Estimates only: a machine-learned model predicted what each named method would give, and no value below is a calculation or measurement. Some random noise has been added.

Within surrogate DFT-r2SCAN, the solute segregation energy (energy with the dopant at its preferred interface site less that with it in the semiconductor) for an extra Zn atom between lattice sites located at the Si(001)/SiO₂ boundary (remark: an idealized interface; a learned potential made the glass) comes to -0.7 eV.
Based on surrogate DFT-r2SCAN, the relaxed separation work for the interface between Ni(111) and ZrO₂(100) (polar orthorhombic hafnia structure) containing a sheet density of 1.0e15 Al atoms per cm² (remark: not checked against measurements) is estimated at about 1.5 J/m^2.
This section concerns a vacancy of C next to La on Si's site in 3C-SiC (F-43m), whose E<sub>b</sub> (neutral defects, energy released on pairing) in surrogate DFT-HSE06 is about 4.4 eV.
As for the Be_Si–Ca_Si pair in 4H-SiC, the complex binding energy for neutral defects (positive if bound) with surrogate DFT-HSE06 comes out at about 0.60 eV.
[surrogate DFT-r2SCAN] The interfacial segregation energy (energy at the preferred interface site, taking the semiconductor interior as zero) for IrO₂ on Si(110) with Se on the Si sublattice at the interface (remark: an idealized interface) is -1.6 eV.
The entry for the N–Mo complex (N_Si–Mo_i) in diamond cubic silicon records the surrogate DFT-HSE06 binding energy Eb (positive if bound) for neutral pair from neutral constituents as about 2.11 eV.
Note on TaN-terminated TaN(101̄1) (tungsten carbide structure) coated with W(110), with 3.3 atoms of N per square nanometre at the boundary (remark: not checked against measurements): relaxed separation work with surrogate DFT-r2SCAN is 2.9 J/m^2.
